Wherever a method is named below, the value is a machine-learned estimate of what it would give, not a calculation or measurement. Some random noise has been added.

Using ML-estimated HSE06, we find that the defect-defect binding energy for substitutional P on the O site and interstitial Al in adjacent positions in the rutile GeO2 lattice (remark: all defects neutral) is 2.41 eV.
Using ML-estimated HSE06, we find that the neutral-pair binding energy for Y on the Si sublattice adjacent to substitutional Sr on the Si site in Si is 2.6 eV.
For interstitial O and a single W interstitial in adjacent positions in the GaP (F-43m) lattice, the ML-estimated HSE06 defect binding energy (pair and separate parts all uncharged, positive means bound) is 1.0 eV.
We report the ML-estimated r2SCAN interfacial work of separation (both surfaces relaxed, impurity retained by the one that binds it more strongly) for Au(111) on TiSi(001) (FeB structure) with 0.57 ML of Cr between them (remark: not checked against measurements) as about 3.2 J/m².
For the nearest-neighbour configuration of one vanadium atom in place of a host Ge atom and C on the Ge sublattice in SiGe (F-43m), the ML-estimated HSE06 binding energy (cost of moving the two defects far apart, all species neutral) is about 0.5 eV.
If you need the segregation energy (best interface site versus semiconductor bulk, negative values favour pile-up) for Al at an interstitial site where LaGa2 meets Ge(001) (remark: an idealized interface), ML-estimated r2SCAN gives about -2.3 eV.
Within ML-estimated HSE06, the pairing energy (isolated neutral defects minus neutral pair, positive if bound) for one Mg atom in place of a host Ge atom next to an interstitial vanadium atom in germanium comes to 2.3 eV.
For a system consisting of Ag(001) bonded to Ti-ended Ti5Si3(0001) (Mn5Si3 structure) with 8.4e14 atoms/cm² of N in between (remark: this method has passed no lab check, and failed one on pairs that react), the ML-estimated r2SCAN+rVV10 film-substrate work of separation (including relaxation, with the impurity remaining on the surface where it is more stable) is 0.98 J/m².
ML-estimated r2SCAN puts the segregation energy (final minus initial energy as the dopant leaves the semiconductor interior for the best interface site) for Al at an interstitial site where La5Si3 meets Ge(001) (remark: an idealized interface) at -3.4 eV.
Density functional theory with ML-estimated r2SCAN puts the interfacial segregation energy for Pt2Ge (Fe2P type) on Ge(001) with one Se atom in place of a host Ge atom at the interface (remark: an idealized interface) at -1.64 eV.
Estimated interface segregation energy (lowest-energy interface site minus semiconductor bulk site) for the YGa6/Si(001) interface with substitutional Be (remark: an idealized interface) (ML-estimated r2SCAN): -1.79 eV.
For the neutral-pair binding energy of a pair of adjacent defects in CeO2 (Fm-3m) comprising the Cl-on-O substitution and the Sb-on-O substitution, ML-estimated HSE06 yields 1.5 eV.
For S at a site normally held by N as a nearest neighbour of an interstitial Ta atom in wurtzite AlN, ML-estimated HSE06 gives the binding energy (drop in energy from two distant neutral defects to one neutral pair) as 0.3 eV.
